Surrogate-model predictions

## ZB GaAs, Ag–Cu complex (AgGa–CuGa)
ML-estimated HSE06 results
E_b (energy released on pairing) for Ag_Ga^2- + Cu_Ga^2- ⇌ (Ag_Ga–Cu_Ga)^4-: -1.1 eV

## monoclinic HfO2 (P21/c), I–vacancy complex (IO–VO)
ML-predicted HSE06 results
remark: shallow levels aren't counted
E(2+/+) - E_VBM: 3.93 eV

## tetragonal SnO (P4/nmm), As interstitial migration, charge state +1
ML-estimated r2SCAN results
migration barrier: 0.79 eV

## tetragonal SrTiO3 (I4/mcm), B–C complex (B_Ti–C_i)
ML-estimated HSE06 results
remark: shallow levels aren't counted
E(4+/3+) - E_VBM: 0.33 eV

## monoclinic ZrO2 (P21/c), vacancy of O next to interstitial Li
surrogate HSE06 results
E_b (energy released on pairing) for V_O^- + Li_i^0 ⇌ (V_O–Li_i)^-: 1.08 eV

## zincite (ZnO), Li–Fe complex (Li_Zn–Fe_i)
ML-estimated HSE06 results
remark: shallow levels aren't counted
E(2+/+) - E_VBM: 0.97 eV

## c-Si, Sb–Co complex (Sb_Si–Co_i)
ML-estimated HSE06 results
remark: shallow levels aren't counted
E_CBM - E(2+/+): 0.4 eV

## rock salt MgO (Fm-3m), Cl interstitial migration, charge state +1
ML-r2SCAN results
migration barrier: 1.97 eV

## wurtzite GaN (P63mc), Ba on Ga's site next to Ca on Ga's site
estimated HSE06 results
remark: shallow levels aren't counted
E_CBM - E(+/0): 2.79 eV

## SiGe (F-43m), Ni migration by the interstitial mechanism, ordered zinc-blende, charge 0
ML-predicted r2SCAN results
migration barrier: 0.48 eV

## 2H-WS2, Ge–H complex (Ge_W–H_i)
ML-HSE06 results
E_b (energy released on pairing) for E_F at the VBM: 0.76 eV

## 4H-SiC (P63mc), Mn interstitial migration, charge state +1
estimated r2SCAN results
migration barrier: 3.27 eV